Predictions of a model fitted to DFT for possibly hypothetical materials

Calculations on Ba$_{3}$Sr$_{9}$Si$_{8}$O$_{28}$ (#2) with ML-r²SCANh yield a static dielectric constant of 13. With ML-r2SCAN meta-GGA, we obtain for Mg$_{3}$Al$_{2}$Se$_{2}$O$_{10}$ (#154) a static dielectric constant of 6.5. Calculations on Ge$_{2}$PbO$_{6}$ (#12) with ML-r²SCAN and r²SCAN+rVV10 yield a static dielectric constant of 14. With ML-r2SCAN meta-GGA, we obtain for V$_{2}$Sb$_{24}$O$_{41}$ (#107) a static dielectric constant of 29.